formula & space group & theory & remark & result \\
\hline
SiGe (93.75% Ge)/AlGaAs (43.75% Al) heterojunction, strained to Si$_{0.875}$Ge$_{0.125}$ (001) & - & ML-HSE06 + SOC & - & estimated band gap of Al$_{0.4375}$Ga$_{0.5625}$As 1.49 eV \\
O$_{6}$PtSSr & P312, No. 149 & ML-r2SCAN & - & electronic polarisability 14.1 Å³ per formula unit \\
F$_{12}$P$_{2}$Sn & Fd$\bar{3}$m, No. 227 & ML-HSE06+D3 & - & average volume per atom 15.2 Å³/atom \\
Au$_{3}$Cu/H-terminated diamond(100) stack & - & ML-r2SCAN with HSE06 band edges & this method failed a lab check & hole Schottky barrier 0.34 eV \\